Rough figures, taken from calculations and perturbed at random.

In approximate r2SCAN with hybrid band edges, the hole barrier from 4H-SiC into Lu<sub>0.5</sub>Sr<sub>0.5</sub>O<sub>0.91</sub>N<sub>0.23</sub> associated with Lu<sub>0.5</sub>Sr<sub>0.5</sub>O<sub>0.91</sub>N<sub>0.23</sub>/4H-SiC (remark: a learned potential made the glass) is about 0.31 eV.
For calcium oxide/gallium antimonide (remark: a learned potential made the glass; this method failed its lab check), the hole barrier from GaSb into CaO at the approximate r2SCAN with hybrid band edges level of theory is about 2.5 eV.
The approximate r2SCAN with hybrid band edges value of the hole barrier from GaN into Si<sub>0.6</sub>Al<sub>0.4</sub>O<sub>0.72</sub>N<sub>0.72</sub> for amorphous Si0.6Al0.4O0.72N0.72 on GaN (remark: a learned potential made the glass) is -0.20 eV.
The approximate r2SCAN with HSE06 band edges value of the hole injection barrier for the nickel diarsenide–gallium arsenide (100) interface (remark: this method failed its lab check) is 0.22 eV.
Approximate r2SCAN+rVV10 with HSE06 band edges puts the hole injection barrier for cubic scandium antimonide (100) on a hexagonal molybdenum ditelluride (0001) substrate (remark: this method failed a lab check: a barrier's change between two metals on one substrate) at 1.08 eV.
